Calculated results with some random noise added

| formula | symmetry | system | method | remark | result |
|---|---|---|---|---|---|
| monoclinic HfO₂ | - | carbon on the oxygen site adjacent to nitrogen on the oxygen site | approximate hybrid DFT (HSE06) | a level of C_O–N_O may be missing | association energy (C_O³⁺ + N_O⁻ → (C_O–N_O)²⁺, energy released on pairing) 2.48 eV |
| monoclinic Ga₂O₃ | - | beryllium on the gallium site adjacent to magnesium on the gallium site | approximate hybrid DFT (HSE06) | - | association energy (Be_Ga⁰ + Mg_Ga⁰ → (Be_Ga–Mg_Ga)⁰, energy released on pairing) 0.61 eV |
| SiC | P63mc | Ar migration by the interstitial mechanism, 4H, charge 0 | approximate DFT (r2SCAN) | At the highest saddle the closed shell isn't the lowest electronic state | migration energy for two-dimensional diffusion in the (0 0 1) plane 2.03 eV |
| zinc-blende BAs | - | diffusion of interstitial gold, 1- charge state | approximate DFT (r2SCAN) | - | migration energy for two-dimensional diffusion in the (1 1 -1) plane 1.13 eV |
| CaF₂ | Fm-3m | lanthanum on the calcium site adjacent to a calcium vacancy | approximate hybrid DFT (HSE06) | the host may rearrange around La_Ca–v_Ca(+1); the host may rearrange around v_Ca(0) | association energy (La_Ca⁺ + V_Ca⁰ → (La_Ca–V_Ca)⁺, energy released on pairing) 0.38 eV |
| monoclinic ZrO₂ | - | vacancy-assisted diffusion of substitutional tin on zirconium sites, 4- charge state | approximate DFT (r2SCAN) | - | migration barrier E_m in the [0 0 1] direction 2.12 eV |
| Si | - | zinc at a substitutional site adjacent to the copper interstitial | approximate hybrid DFT (HSE06) | - | association energy (Zn_Si⁻ + Cuᵢ⁺ → (Zn_Si–Cuᵢ)⁰, energy released on pairing) 0.98 eV |
| GaN | - | iron on the gallium site adjacent to oxygen on the nitrogen site | approximate hybrid DFT (HSE06) | - | ε(0/+) − E_v 2.35 eV |
| bixbyite In₂O₃ | Ia-3 | aluminum on the indium site adjacent to silicon on the indium site | approximate hybrid DFT (HSE06) | - | association energy (E_F at the CBM, energy released on pairing) 0.25 eV |
| cubic Y2O3 | Ia-3 | N on O's site next to a vacancy of O | approximate hybrid DFT (HSE06) | - | association energy (N_O⁻ + V_O⁰ → (N_O–V_O)⁻, energy released on pairing) -0.22 eV |
| zircon-type HfSiO₄ | - | boron on the silicon site adjacent to fluorine on the oxygen site | approximate hybrid DFT (HSE06) | - | association energy (B_Si⁰ + F_O⁺ → (B_Si–F_O)⁺, energy released on pairing) 1.51 eV |
| AlN | - | boron on the aluminum site adjacent to calcium on the aluminum site | approximate hybrid DFT (HSE06) | - | E_c − ε(0/+) 4.59 eV |